Estimates, from a fitted model

Columns: ML-estimated hardness [HV]; ML-estimated formation enthalpy [eV atom⁻¹]
SnIn4Se7 (space group Pc) = 174 -0.58
BaYCuS₃ (space group Cmcm) = 292 -2.0
SbIr = 577 -0.33
CCoTm = 832 -0.48
Al₁₂In₅Fe₄Ni₅Ge₆ = 620 -0.28
V₀.₈₅Sb₀.₁₅Bi₂O₅ = 355 -1.7
ZrRh₄Si₂ = 930 -1.0
Ca₂Ni₂Ga = 397 -0.37
YbO₂Ge₂ = 630 -1.9
F₀.₈H₀.₂HoSe = 458 -2.8
Cu0.75Sc0.25 (space group Im-3m) = 287 -0.21
Na2Cd3GeAs4 = 240 -0.32
Ti0.64Cr2.36 = 834 -0.02
Pd1.1Pt1.9 = 77 -0.01
Ta3Mo7 (space group Im-3m) = 429 -0.15
Fe₆O = 518 -0.29
HfLa₄ = 64 -0.03
Nb₀.₁₅Ti₀.₈₄Mo₀.₆₀₃Cr₁.₄₀₇ = 794 -0.06
Pt0.99Pd0.08Se1.2Te0.8 = 157 -0.32
HfNbTaAuVC5 = 1392 -0.45
Cu12Sn4S13 = 239 -0.41
Ce₃Ti₂SiAg₃Sn₄ = 347 -0.57
LuN12 = 166 0.31
Ta₀.₂₅Zr₀.₇₅C = 2838 -1.0
Ge₂Br₂O = 121 -0.9
Ni₃B₂ = 1290 -0.29
B1.1Rh0.9Ru0.1 = 1506 -0.40
Y0.25Pr0.75 = 52 -0.07
Hg₂Au = 88 -0.06
Ni2MoC4 = 1590 0.05
BaHo₃VH₉S₆ = 327 -1.1
ErB₄Ti = 1969 -0.9